About these data: all values are estimated by a machine-learned model of the named method and are neither calculated nor measured. Some random noise has been added.

As for a single Be atom replacing Ge at an interface site in the CoSi2/Ge(111) stack (remark: an idealized interface), the interfacial dopant segregation energy with surrogate r2SCAN comes out at 0.15 eV.
The entry for the Li_i defect where Ag meets Ge(001) (remark: an idealized interface) records the surrogate r2SCAN segregation energy (dopant energy at the best interface site minus that inside the semiconductor) as -0.8 eV.
With exchange and correlation described by surrogate HSE06, the association energy (energy released on pairing, with all species neutral) for the Au_Zr substitutional defect directly beside the B interstitial in ZrO2 (P21/c) is about 4.9 eV.
The dopant segregation energy for Nb at an interstitial site at the interface of Si(001) with an overlayer of PtGe2 (CaCl2 type) (remark: an idealized interface), according to surrogate r2SCAN, is -1.8 eV.
Method: surrogate r2SCAN; property: interfacial segregation energy; structure: a substitutional N atom at the Eu/Si(001) interface (remark: an idealized interface); value: -3.1 eV.
Applied to Cu(111) on corundum-type In2O3(01-12) with a sheet density of 1.3e15 H atoms per cm² trapped beneath the film (remark: this method failed a lab check: a work of adhesion's change between two substrates), surrogate r2SCAN+rVV10 gives the work of separation (relaxed separated slabs minus the joined interface, per unit area, with the impurity on its preferred side) as 0.9 J/m2.
The surrogate HSE06 functional places the pair binding energy for one N atom in place of a host Mo atom adjacent to a vacant Te site in monolayer MoTe2 (remark: all defects neutral) at 2.4 eV.
The binding energy of the added interstitial for the complex formed when an interstitial Cl atom joins a single ZnV defect in germanium (remark: all defects neutral), according to surrogate HSE06, is 3.2 eV.
With surrogate HSE06, the pair binding energy (energy of the isolated neutral defects minus that of the neutral pair) for Li at an interstitial site and interstitial Pt side by side in silicon is about 1.2 eV.
